Estimates for ideal, clean interfaces

## MnIr (110) on top of RbSmS2 (10-11)
estimated r²SCAN+rVV10 results
remark: this method failed a lab check: work of separation
interface separation energy: 1.31 J/m2

## MoC (11-20) on top of BaSnO3 (100)
estimated r²SCAN+rVV10 results
remark: this method failed a lab check: work of separation
interface separation energy: 2.45 J/m2

## LaBi (100) on top of Yb (100)
estimated r²SCAN+rVV10 results
interface separation energy: 1.37 J/m2

## Pd (110) on top of CuBS2 (101)
estimated r²SCAN+rVV10 results
remark: this method failed a lab check: work of separation
interface separation energy: 2.44 J/m2

## TiC (100) on top of KNdS2 (10-14)
estimated r²SCAN+rVV10 results
remark: this method failed a lab check: work of separation
interface separation energy: 0.72 J/m2

## Au (110) on top of LuPd (100)
estimated r²SCAN+rVV10 results
interface separation energy: 3.87 J/m2

## TmIn3 (110) on top of Hf2Te (100)
estimated r²SCAN+rVV10 results
interface separation energy: 1.49 J/m2

## R-3m PdCoO2(01-12) on I-42d CuAlS2(101)
estimated r²SCAN+rVV10 results
remark: this method failed a lab check: work of separation
interface separation energy: 0.86 J/m2

## Zr2Si (101) on top of Na (110)
estimated r²SCAN+rVV10 results
interface separation energy: 1.07 J/m2

## MoP (10-11) on top of Ho (10-10)
estimated r²SCAN+rVV10 results
interface separation energy: 3.58 J/m2

## CuAl (10-1) on top of Zr5Te4 (110)
estimated r²SCAN+rVV10 results
interface separation energy: 1.3 J/m2

## MgSiN2 (120) on top of hexagonal GaN (10-10)
estimated r²SCAN+rVV10 results
interface separation energy: 4.01 J/m2

## Ti (0001) on top of AuSn4 (001)
estimated r²SCAN+rVV10 results
interface separation energy: 2.97 J/m2

## R-3m CaGa2As2(11-20) on R-3m KLaTe2(0001)
estimated r²SCAN+rVV10 results
interface separation energy: 0.4 J/m2

## Pd2Si (10-10) on top of NaRhO2 (0001)
estimated r²SCAN+rVV10 results
remark: this method failed a lab check: work of separation
interface separation energy: 1.05 J/m2

## Ba4Ta2O9 (0001) on top of 6H SiC (0001)B
estimated r²SCAN+rVV10 results
interface separation energy: 1.95 J/m2